{"formula": "junction between Si1−xGex (x = 0.25) and Si1−xGex (x = 0.96875), coherently strained to (001)-oriented Si0.5Ge0.5", "xc": "ML-HSE06 + SOC", "estimated energy gap of Si0.75Ge0.25 [eV]": 0.88}
{"formula": "In0.1875Ga0.8125As/In0.25Al0.75As0.8125Sb0.1875 on InAs0.8125P0.1875(001)", "xc": "ML-HSE06 + SOC", "estimated energy gap of In0.1875Ga0.8125As [eV]": 0.314}